* Nb2MnSi2 (C2/m, monoclinic): ML-r²SCAN predicted band gap 0.0 eV
* Tl3Mg2HgF9 (P-3m1): ML-r²SCAN predicted band gap 3.7 eV
* La2HgTe4 (R-3m): ML-r2SCAN+D4 predicted band gap 1.0 eV
* CaNbTe (P4/nmm, tetragonal): ML-r2SCAN+rVV10 predicted band gap 0.0 eV